Values estimated by a neural network for possibly hypothetical materials (not first-principles results)

| Crystal | Space group | System | Functional | Remark | Result |
|---|---|---|---|---|---|
| amorphous As56Ge44 | - | - | ML-r2SCAN+rVV10 | a learned potential made the glass | density 5.07 g/cm³ |
| orthorhombic Li3GaS3 | Pnma, No. 62 | P_S center, growth conditions most conducive to defect formation | ML-r2SCAN with HSE06 band edges | further charges may be stable | formation energy with Fermi level in mid gap 1.41 eV |
| tetragonal Fe4Co3B2 | I41/amd, No. 141 | (100)-oriented surface | ML-RPBE | - | adsorption energy of N by RPBE -0.86 eV |
| Sr3P4(010) with a hexagonal boron nitride (0001) overlayer | - | - | ML-r2SCAN+rVV10 | this method failed a lab check | work of separation 0.33 J/m² |